Output of a DFT surrogate for known or invented materials (not first-principles results).

Crystal & Symmetry & System & Theory & Remark & Result \\
\hline
Ag₂FeSe₄Sn & I4̄2m & Ag diffusion via vacancies, ion charge: 1, path: the easiest & ML-r2SCAN on a learned potential's paths & - & activation energy for migration 0.46 eV \\
Ga₂Ir₂Sc & P3̄m1 & (011̄3) surface plane & ML-r2SCAN meta-GGA & - & surface energy σ 1.48 J/m2 \\
Ba6Li6Pd3Au & Cm & - & ML-r2SCAN meta-GGA & - & shear modulus 8.1 GPa \\
CeCd3P3 & P63/mmc & - & ML-r2SCAN+rVV10 & without LO-TO splitting & highest Γ-point phonon frequency 308 cm⁻¹ \\
BiCo₃O₈ & C2/m & - & ML-HSE06 hybrid DFT & - & predicted VBM–CBM gap 2.26 eV \\
a-Al–Sr–Y–O–N (26.1 at.% Al, 10.7 at.% Sr, 6 at.% Y, 54.4 at.% O and 2.9 at.% N) & - & - & ML-r2SCAN with HSE06's shift & a learned potential made the glass; this method failed a lab check & predicted optical gap E_opt from Tauc extrapolation 4.92 eV \\
a-Hf–Al–O–N (27.9 at.% Hf, 12.5 at.% Al, 29.8 at.% O and 29.8 at.% N) & - & - & ML-r2SCAN+rVV10 & a learned potential made the glass & mass density 8.40 g/cm^3 \\
Mg₂MnNa₃S₆ & P1̄ & - & ML-r2SCAN meta-GGA & - & predicted VBM–CBM gap 0.06 eV \\
2L-Ta₂SiTe₄ & - & - & ML-r2SCAN+rVV10 & this method failed a lab check & interlayer separation energy 0.338 J/m2 \\
a-Ge₁₈.₅Ti₁₃.₈Bi₁.₃O₆₆.₄ & - & - & ML-r2SCAN with HSE06's shift & a learned potential made the glass; this method failed a lab check & predicted optical gap E_opt from Tauc extrapolation 4.49 eV \\
orthorhombic Cl₃CsSr & Pnma & - & ML-HSE06 hybrid DFT & - & electronic part of the relative permittivity (ε_el) 2.49 \\
FeSe3 & Pm-3m & Se migration by the vacancy mechanism, path: the easiest & ML-r2SCAN on a learned potential's paths & - & activation energy for migration 0.63 eV \\
AmFr₃O₆Sb₂ & P3̄m1 & - & ML-r2SCAN meta-GGA & - & electronic part of the relative permittivity (ε_el) 3.94 \\
AgLaSe₂ & Cc & - & ML-r2SCAN+rVV10 & - & α_V/3 at 300 K 12.7 ppm/°C \\
Co₄Hf₃Pt₂Sb₃ & P2₁/c & - & ML-r2SCAN meta-GGA & - & plasma energy ħω_p 1.71 eV \\
Ta2ZnTe10Au & P-42m & - & ML-HSE06 hybrid DFT & - & predicted VBM–CBM gap 0.00 eV \\